The numbers that follow are not calculations or measurements: all are machine-learned estimates of what the specified method would give. Some random noise has been added.

Evaluating the dopant segregation energy (positive if the dopant prefers the semiconductor interior to every interface site) for an interstitial Ru atom at the interface that Ge(110) forms with HfN (remark: an idealized interface) with ML-estimated r2SCAN gives -2.91 eV.
In this work, the segregation energy (energy change on moving the dopant from inside the semiconductor to its most stable interface site) for Sn on a host lattice site at the junction of V5Si3 and SiGe(110) (remark: an idealized interface) at the ML-estimated r2SCAN level is -0.36 eV.
Within the ML-estimated r2SCAN approximation, the segregation energy per dopant atom for Be at a site normally held by Si at the interface between Ti3Sb (relaxed from COD 1531827) and Si(001) (remark: an idealized interface) takes the value -2.0 eV.
The ML-estimated r2SCAN result for the best-site segregation energy (interface minus semiconductor interior) of interstitial Hf at the junction of NbIr and Si(001) (remark: an idealized interface) is -3.3 eV.
Within the ML-estimated r2SCAN approximation, the segregation energy (negative when the best interface site is more stable than a site inside the semiconductor) for the BaGe6 (relaxed from COD 4341768)/Si(110) heterointerface hosting a single Zr interstitial (remark: an idealized interface) takes the value about -1.2 eV.
For a single S atom replacing Si at the Si(111) face beneath a layer of CuZn (remark: an idealized interface), ML-estimated r2SCAN gives the interfacial dopant segregation energy as -1.7 eV.
In the case of Ga occupying one Si site where Rh (fcc) meets Si(001) (remark: an idealized interface), the best-site segregation energy from ML-estimated r2SCAN is about -0.7 eV.
The ML-estimated r2SCAN number for the segregation energy (dopant energy at the best interface site minus that inside the semiconductor) of an interstitial Hf atom at the ScPt3/Si(001) interface (remark: an idealized interface) is about -3.00 eV.
The best-site segregation energy (interface minus semiconductor interior) for one Ag atom in an interstitial position at the interface of Hf5Si3 on Ge(110) (remark: an idealized interface), according to ML-estimated r2SCAN, is about -2.1 eV.
The ML-estimated r2SCAN interfacial segregation energy for Hf3Si2 (U3Si2 type) on Si(111) with the S interstitial at the interface (remark: an idealized interface) is about -2.13 eV.
The value we adopt for the ML-estimated r2SCAN interface segregation energy (referenced to the dopant inside the semiconductor, negative if the best interface site attracts it) of the Ta5Si3/Si(111) heterointerface hosting Al at an interstitial site (remark: an idealized interface) is -2.0 eV.
For the segregation energy per atom (most stable interface position minus a position inside the semiconductor) for Na at an interstitial site at the Si(001) face beneath a layer of Lu5Si3 (relaxed from COD 7222809) (remark: an idealized interface), the ML-estimated r2SCAN value is -2.3 eV.
Using ML-estimated r2SCAN, we find that the segregation energy (dopant energy at the best interface site minus that inside the semiconductor) for an interstitial Hf atom at the junction of Cu2As and Si(001) (remark: an idealized interface) is -2.34 eV.
In ML-estimated r2SCAN, the interfacial dopant segregation energy associated with the Ti interstitial at an interface site in the Sb/SiGe(110) stack (remark: an idealized interface) is about -0.5 eV.
ML-estimated r2SCAN dopant segregation energy (positive if the dopant prefers the semiconductor interior to every interface site) for the Al-on-Si substitution at the interface that Si(001) forms with Nb2Se (remark: an idealized interface): about -1.84 eV.
The table lists the ML-estimated r2SCAN best-site segregation energy (interface minus semiconductor interior) for Bi on the Si sublattice at the interface that Si(110) forms with HfW2 (relaxed from COD 1538989) (remark: an idealized interface) as -1.07 eV.
The entry for the Mo/Si(111) heterointerface hosting an extra Ti atom between lattice sites (remark: an idealized interface) records the ML-estimated r2SCAN dopant segregation energy (best interface site relative to the semiconductor interior, negative if the interface is preferred) as about -1.9 eV.
The ML-estimated r2SCAN dopant segregation energy (best interface site relative to the semiconductor interior, negative if the interface is preferred) for B on a host lattice site in the interfacial region of Ru/Si(111) (remark: an idealized interface) is about -0.7 eV.
